Values estimated by a neural network for known or invented materials (not simulated directly).

| Crystal | Functional | Remark | Estimated Tauc optical gap [eV] |
|---|---|---|---|
| Ge25Sb19Se56 glass (at.%) | ML-r²SCAN with HSE06's shift | a learned potential made the glass; this method failed a lab check | 1.17 |
| Y0.61Mg0.39O0.92N0.26 glass | ML-r²SCAN with HSE06's shift | a learned potential made the glass; this method failed a lab check | 3.40 |
| Si0.44Ta0.29Al0.27O0.8N0.8 glass | ML-r²SCAN with HSE06's shift | a learned potential made the glass; this method failed a lab check | 3.71 |
| amorphous Hf65Al23Ti12 oxynitride with 24% N | ML-r²SCAN with HSE06's shift | a learned potential made the glass; this method failed a lab check | 3.52 |